Learned estimates of DFT results for materials that may not exist.

With ML-r²SCAN, we obtain for Ca4AsPO (I4mm) a static dielectric constant ε0 of 23.

Calculations on Sc2TiO5 (P21/c) with ML-r²SCAN yield a static dielectric constant ε0 of 21.

Calculations on YVCo2Sb2 (Pmn21) with ML-r²SCAN yield a static dielectric constant ε0 of 31.

Calculations on olivine-type LiScSiO4 with ML-r²SCAN yield a static dielectric constant ε0 of 11.

Calculations on Ba2ZnBiAs (P21/m) with ML-r²SCAN and r²SCAN+rVV10 yield a static dielectric constant ε0 of 19.

With ML-r²SCAN and r²SCAN+rVV10, we obtain for BaZrCuS5 (P1) a static dielectric constant ε0 of 14.

Calculations on Sr3Ga4O9 (P-1) with ML-r²SCAN yield a static dielectric constant ε0 of 9.

Calculations on Sr3ZnO4 (P21212) with ML-r²SCAN yield a static dielectric constant ε0 of 14.

Calculations on Cu2MnSnS4 (I-42m) with ML-r²SCAN and r²SCAN+rVV10 yield a static dielectric constant ε0 of 11.

Calculations on SrCl2 (P212121) with ML-r²SCAN and r²SCAN+rVV10 yield a static dielectric constant ε0 of 8.

With ML-r²SCAN and HSE06, we obtain for Li2Eu2H3I5 (P-3m1) a static dielectric constant ε0 of 9.

Calculations on Zn2MoTc2N6 (P-1) with ML-r²SCANh yield a static dielectric constant ε0 of 29.